Output of a DFT surrogate for possibly hypothetical materials

natroxalate (NaCO2) by ML-HSE => high-frequency dielectric constant 2.26
Ba2CeO4 (I4/mmm) by ML-PBE0 => high-frequency dielectric constant 3.93
Zn<sub>4</sub>Cd<sub>4</sub>TeS<sub>7</sub> (F-43m, no. 216) by ML-r²SCAN => ε<sub>∞</sub> (r2SCAN) 5.84
TlFe(CO3)(SeO3) (P1) by ML-PBEsol+U => high-frequency dielectric constant 4.47